Formula	Symmetry	Theory	Hole mass (along c) [m_e]
monoclinic Sb2Ti4O11	C2/m, no. 12	ML-r2SCAN meta-GGA	2.23
Mn5Ge3F23	Amm2	ML-r²SCAN+U	5.3
triclinic Ba3Sr9Sc8Sb16	P-1, no. 2	ML-r²SCAN+rVV10	0.54
orthorhombic Ge5H4BrCrO	Pna21, no. 33	ML-r²SCAN+rVV10	1.94
AgZnBeAlTe4	I-4	ML-r²SCAN+rVV10	0.56
trigonal YCuSeS	P3m1, no. 156	ML-r2SCAN meta-GGA	0.89
SrSc4O7	C2/c	ML-r2SCAN meta-GGA	1.75
monoclinic CsAlSi3	Cc, no. 9	ML-r²SCAN+rVV10	0.60